1. rhombohedral Ti3PSc3O13 [R3, #146]: ML-DFT (r2SCAN) electronic contribution to the dielectric constant 4.96
2. Mo3V/ZrO2 stack, interfacial oxygen 7 nm⁻²: ML-DFT (r2SCAN) (remark: a learned potential made the glass; this method failed a lab check) effective work function of the metal on the dielectric 4.30 eV
3. Fm-3m Pt(110) on I-4 Cu2ZnSnS4(100): ML-r2SCAN+rVV10 (remark: this method failed a lab check) ideal work of separation 2.53 J/m²
4. Cs3Rb5Na2Sm5Y5S20 [P-1], at 300 K: ML-DFT (r2SCAN) phonon thermal conductivity of the isotopically pure crystal 1.63 W/mK
5. HfMo2 deposited on AlGaN2(000-1): ML-r2SCAN with HSE06 band edges (remark: this method failed a lab check) Schottky barrier to the conduction band 1.20 eV
6. YRu2SiAs [I4mm]: ML-DFT (r2SCAN) bulk elastic modulus 159 GPa
7. amorphous SiO2/HfO2 with a dipole layer of Ti oxide (10.9×10¹⁴ cations/cm²): ML-DFT (r2SCAN) (remark: a learned potential made the glass; this method failed a lab check; the HfO2 is largely crystalline) shift in threshold voltage -0.090 V
8. monoclinic Ga6PtRb [Cm, #8], Ga diffusing interstitially, path: the easiest: ML-r2SCAN on a learned potential's paths E_mig 0.32 eV